According to ML-DFT (r2SCAN), monoclinic AuCa₂O₄ (No. 15) (at 300 K) has a lattice thermal conductivity without isotope scattering of 6.5 W/mK.